Surrogate-model predictions

| Compound | Functional | Remark | Work of separation [J/m²] |
|---|---|---|---|
| Pm-3m AuZn(110) with a Fm-3m Ca(110) overlayer | ML-r2SCAN+rVV10 | - | 2.59 |
| Cmcm ZrSi2(010) with a Fm-3m Al(110) overlayer | ML-r2SCAN+rVV10 | - | 2.31 |
| I-42d MgSiAs2(101) with a R-3m Ti8C5(01-12) overlayer | ML-r2SCAN+rVV10 | this method failed a lab check: work of separation | 1.88 |
| R-3 Te4O9(0001) with a P-6m2 MoP(0001) overlayer | ML-r2SCAN+rVV10 | this method failed a lab check: work of separation | 2.41 |
| P-3m1 CaZn2As2(10-11) with a R32 Ni3S2(10-11) overlayer | ML-r2SCAN+rVV10 | this method failed a lab check: work of separation | 0.86 |
| Pm-3m HoTl(110) with a Fd-3m LuRh2(110) overlayer | ML-r2SCAN+rVV10 | - | 3.41 |
| P4/nmm PrOBr(001) with a Fm-3m Ni(111) overlayer | ML-r2SCAN+rVV10 | this method failed a lab check: work of separation | 0.53 |
| Pm-3m SrTiO3(110) with a P-3m1 Sc2C(01-11) overlayer | ML-r2SCAN+rVV10 | this method failed a lab check: work of separation | 2.07 |
| R-3m RbSmSe2(10-11) with an I4/mmm MoSi2(001) overlayer | ML-r2SCAN+rVV10 | this method failed a lab check: work of separation | 0.61 |
| P63/mmc MoTe2(0001) with a P4/mmm BaNb4O6(001) overlayer | ML-r2SCAN+rVV10 | this method failed a lab check: work of separation | 0.68 |
| Fm-3m Mg2Ge(111) with a Fm-3m SrF2(110) overlayer | ML-r2SCAN+rVV10 | - | 0.89 |
| P63/m Si3N4(10-10) with a Pm-3m ErMg(100) overlayer | ML-r2SCAN+rVV10 | this method failed a lab check: work of separation | 3.53 |